Output of a DFT surrogate for known or invented materials

Within ML-r2SCAN+rVV10, Ni (111) on a rock salt-type HfC (001) substrate (remark: this method failed a lab check) is found to have a work of separation of 3.23 J/m².